Surrogate-model predictions

We ran ML-predicted r2SCAN+rVV10 on the hexagonal titanium diboride (0001)/tetragonal InGaP2(112) [zincblende (110)] interface (remark: this method failed a lab check: work of separation) and found that its work of interfacial separation is 3.3 J/m2.
When Al3Sc(111) on TaSi2(10−11) (C40 structure) is calculated with ML-predicted r2SCAN+rVV10 (remark: this method has passed no lab check, and failed one on pairs that react), the work of separation (WoS) is 2.8 J/m2.
When the cubic TiIr3(111)/orthorhombic Zn2PN3(100) interface is calculated with ML-predicted r2SCAN+rVV10 (remark: this method failed a lab check: work of separation), the work of interfacial separation is 2.3 J/m2.
When Fd-3m Fe3O4(100) on P4/mmm SrNb4O6(001) is calculated with ML-predicted r2SCAN+rVV10, the work of interfacial separation is 1.9 J/m2.
When thallium(0001) bonded to CrB-structured vanadium monoboride (111) is calculated with ML-predicted r2SCAN+rVV10 (remark: this method has passed no lab check, and failed one on pairs that react), the work of separation (WoS) is 1.6 J/m2.
When Cmce Bi2TeO6(010) on R-3c NdAlO3(01-12) is calculated with ML-predicted r2SCAN+rVV10, the work of interfacial separation is 2.1 J/m2.
When the tetragonal CoPt(001)/cubic PrPt2(110) interface is calculated with ML-predicted r2SCAN+rVV10, the work of interfacial separation is 4.1 J/m2.
We ran ML-predicted r2SCAN+rVV10 on the rhombohedral Sb2Te2Se(0001)/titanium dioxide (101) [I41/amd] interface and found that its work of interfacial separation is 0.3 J/m2.
When P4/mbm Mo3B2(100) on Fd-3m ZnRh2O4(100) is calculated with ML-predicted r2SCAN+rVV10 (remark: this method failed a lab check: work of separation), the work of interfacial separation is 4.9 J/m2.
When the cubic terbium arsenide (100)/hexagonal AuSn(10-11) interface is calculated with ML-predicted r2SCAN+rVV10, the work of interfacial separation is 1.2 J/m2.
We ran ML-predicted r2SCAN+rVV10 on Fm-3m BaF2(111) on Pcca BiGaO3(001) and found that its work of interfacial separation is 0.6 J/m2.
We ran ML-predicted r2SCAN+rVV10 on the cubic ruthenium aluminide (110)/tetragonal copper aluminum disulfide (110) interface (remark: this method failed a lab check: work of separation) and found that its work of interfacial separation is 1.9 J/m2.